Estimates for ideal, clean interfaces

| Formula | Functional | Remark | Result |
|---|---|---|---|
| P-3m1 MgI2(0001) on F-43m BP(111)B | ML-r²SCAN+rVV10 | - | interface separation energy 0.2 J/m2 |
| Nb(110) on Ta2O5(111) | ML-r²SCAN+rVV10 | this method failed a lab check: a work of adhesion's change between two substrates | work of interfacial separation per unit area 2.1 J/m2 |
| hexagonal SrPd5(0001) on an orthorhombic IrGe(001) substrate | ML-r²SCAN+rVV10 | - | interface separation energy 3.4 J/m2 |
| hexagonal MnAs(10-10) on a β-Mo2N(001) substrate | ML-r²SCAN+rVV10 | - | interface separation energy 2 J/m2 |
| body-centered tetragonal In(101) on a trigonal GeO2(10-10) substrate | ML-r²SCAN+rVV10 | this method failed a lab check: work of separation | interface separation energy 1.8 J/m2 |
| R-3m Ba3As2O8(0001) on R-3m Ba3Nb2O8(0001) | ML-r²SCAN+rVV10 | - | interface separation energy 1.5 J/m2 |
| I41md NbAs(001) on Fm-3m LiCl(100) | ML-r²SCAN+rVV10 | this method failed a lab check: work of separation | interface separation energy 1 J/m2 |
| orthorhombic IrSi(011) on an orthorhombic YAlO3(001) substrate | ML-r²SCAN+rVV10 | this method failed a lab check: work of separation | interface separation energy 2 J/m2 |
| TaN(10-10) (P-62m) on a paraelectric BaAl2O4(0001) substrate | ML-r²SCAN+rVV10 | this method failed a lab check: work of separation | interface separation energy 2.8 J/m2 |
| Fddd TiSi2(001) on Pm-3m YMg(111) | ML-r²SCAN+rVV10 | - | interface separation energy 2.4 J/m2 |
| zinc-blende AlSb(111)B on an orthorhombic LaAsTe(001) substrate | ML-r²SCAN+rVV10 | - | interface separation energy 1.2 J/m2 |
| P-3m1 CaI2(0001) on I-42d CuPN2(110) | ML-r²SCAN+rVV10 | - | interface separation energy 0.3 J/m2 |